Estimates for ideal, clean interfaces

At the estimated r²SCAN+rVV10 level, P63/mmc Ru(10-10) on Cmcm HfSi2(021) shows a work of separation of 4.82 J/m2.

According to estimated r²SCAN+rVV10, tungsten(100) [Pm-3n] on a scandium tantalate (010) [P2/c] substrate (remark: this method failed a lab check: work of separation) has a work of separation of 2.2 J/m2.

According to estimated r²SCAN+rVV10, P63/mmc Ta3AlC2(0001) on I4/mmm Pr2O2Te(103) (remark: this method failed a lab check: work of separation) has a work of separation of 1.94 J/m2.

At the estimated r²SCAN+rVV10 level, zinc(10-10) [P6_3/mmc] on a calcium magnesium nitride (0001) [P-3m1] substrate (remark: this method failed a lab check: work of separation) shows a work of separation of 1.01 J/m2.